Estimated by a model fitted to DFT

a tetragonal NbAs (001)/cubic LuPd (110) junction was studied in ML-r2SCAN+rVV10, where its interfacial work of separation equals 3.1 J/m^2.
a cubic V3Ge (100)/orthorhombic Ag3Sn (001) junction was studied in ML-r2SCAN+rVV10, where its interfacial work of separation equals 2.5 J/m^2.
Within ML-r2SCAN+rVV10, an orthorhombic TlI (010)/hexagonal CdS (10-10) junction is found to have an interfacial work of separation of 0.4 J/m^2.
P63/mmc Ti(10-11) on P4/nmm CaHI(001) was studied in ML-r2SCAN+rVV10 (remark: this method failed a lab check: work of separation), where its interfacial work of separation equals 0.6 J/m^2.
an orthorhombic Sr2PdO3 (001)/trigonal Pd3P2S8 (0001) junction was studied in ML-r2SCAN+rVV10, where its interfacial work of separation equals 0.3 J/m^2.
Within ML-r2SCAN+rVV10, I41/a CaZnF4(112) on I41/amd ThSiO4(100) is found to have an interfacial work of separation of 1.5 J/m^2.
a bcc Mo (110)/L21 Co2FeAl (111) junction was studied in ML-r2SCAN+rVV10, where its interfacial work of separation equals 5 J/m^2.
Within ML-r2SCAN+rVV10, P21/c Co2Al9(101) on F-43m CdSe(110) (remark: this method failed a lab check: work of separation) is found to have an interfacial work of separation of 1.1 J/m^2.
Within ML-r2SCAN+rVV10, a MoSi2-type TaNi2 (110)/orthorhombic Pd3S (111) junction is found to have an interfacial work of separation of 3.8 J/m^2.
a L12 ScRh3 (110)/cubic K2PtCl6 (110) junction was studied in ML-r2SCAN+rVV10 (remark: this method failed a lab check: work of separation), where its interfacial work of separation equals 1.7 J/m^2.
Within ML-r2SCAN+rVV10, a pyrite-type PdAs2 (100)/hexagonal NbN (10-10) junction is found to have an interfacial work of separation of 1.1 J/m^2.
a bcc Nb (110)/monoclinic LaNbO4 (010) junction was studied in ML-r2SCAN+rVV10 (remark: this method failed a lab check: work of separation), where its interfacial work of separation equals 1.5 J/m^2.
a cubic MgTe2 (100)/cubic K2PtCl6 (100) junction was studied in ML-r2SCAN+rVV10, where its interfacial work of separation equals 0.3 J/m^2.
Within ML-r2SCAN+rVV10, the RuAl (110)/Li3PO4 (110) interface (remark: this method failed a lab check: a work of adhesion's change between two substrates) is found to have an interfacial work of separation of 0.5 J/m^2.
Within ML-r2SCAN+rVV10, the Ca (111)/MgF2 (110) interface (remark: this method failed a lab check: a work of adhesion's change between two substrates) is found to have an interfacial work of separation of 0.7 J/m^2.
Within ML-r2SCAN+rVV10, the Ag (001)/IrSi (011) interface (remark: this method has passed no lab check, and failed one on pairs that react) is found to have an interfacial work of separation of 2.3 J/m^2.
Within ML-r2SCAN+rVV10, a hexagonal Co (0001)/rhombohedral CrBr3 (0001) junction (remark: this method failed a lab check: work of separation) is found to have an interfacial work of separation of 0.4 J/m^2.
Within ML-r2SCAN+rVV10, an orthorhombic TiSi (110)/cubic TbHg (100) junction is found to have an interfacial work of separation of 2.8 J/m^2.
a cubic Cu3Au (111)/tetragonal CrO2 (110) junction was studied in ML-r2SCAN+rVV10, where its interfacial work of separation equals 1.5 J/m^2.
Within ML-r2SCAN+rVV10, the Ru (0001)/OsB2 (110) interface (remark: this method has passed no lab check, and failed one on pairs that react) is found to have an interfacial work of separation of 4.7 J/m^2.
Within ML-r2SCAN+rVV10, Fm-3m Ir(100) on Pbcn W2C(111) is found to have an interfacial work of separation of 5.6 J/m^2.
a cubic HfW2 (100)/hexagonal PtSb (10-10) junction was studied in ML-r2SCAN+rVV10, where its interfacial work of separation equals 3.6 J/m^2.
a cubic Fe4N (111)/hexagonal ZrB2 (0001) junction was studied in ML-r2SCAN+rVV10, where its interfacial work of separation equals 5.5 J/m^2.
Within ML-r2SCAN+rVV10, a rhombohedral MoS2 (0001)/cubic SrCl2 (111) junction is found to have an interfacial work of separation of 0.2 J/m^2.